Crystal & Symmetry & Case & Theory & Result \\
\hline
MoAg$_2$Ta$_3$Y$_6$O$_{20}$ & P4$_2$/m & - & ML-r2SCAN meta-GGA & hole mass 9.6 m_e \\
Mg10Tl3Au4 & P6mm & neutral Tl vacancy, Tl-rich & ML-r2SCAN meta-GGA & formation energy 0.63 eV \\